Predictions of a model fitted to DFT for materials that may not exist.

[ML-r²SCAN] La2Rh2Si in C2/c: Im ε_inter at ħω = 5 eV = 9
[ML-r²SCAN] YTa6CuPt in P-62m: Im ε_inter at ħω = 5 eV = 11
[ML-r²SCAN] VPd2Cr3 in Cmmm: Im ε_inter at ħω = 5 eV = 8.2
[ML-r²SCAN] Pd2IrPt in P4/mmm: Im ε_inter at ħω = 5 eV = 4.2
[ML-r²SCAN] MnInGe in I4/mmm: Im ε_inter at ħω = 5 eV = 8.5
[ML-r²SCAN] Pd5Li in P-62m: Im ε_inter at ħω = 5 eV = 5.3
[ML-r²SCAN] Ti6Co5Cu in Immm: Im ε_inter at ħω = 5 eV = 9
[ML-r²SCAN] Sr2MgCu3Ga4 in P-4m2: Im ε_inter at ħω = 5 eV = 5.4
[ML-r²SCAN] Cs2Y2Cu5B5Au8 in C2/m: Im ε_inter at ħω = 5 eV = 5.2
[ML-r²SCAN] Ti2SnC in Imma: Im ε_inter at ħω = 5 eV = 13
[ML-r²SCAN] Hf2SnPd2Rh2Au in P3m1: Im ε_inter at ħω = 5 eV = 12
[ML-r²SCAN] La3Si2Ni7Pt in C2/m: Im ε_inter at ħω = 5 eV = 7.3
[ML-r²SCAN] Mg5Ir in P-62m: Im ε_inter at ħω = 5 eV = 3.6
[ML-r²SCAN] SrPt2In2 in P2_1/m: Im ε_inter at ħω = 5 eV = 5.0
[ML-r²SCAN] PrZn10Cu14Ni5 in I4/mmm: Im ε_inter at ħω = 5 eV = 6.0
[ML-r²SCAN] Nb2CoRu in P4/mmm: Im ε_inter at ħω = 5 eV = 15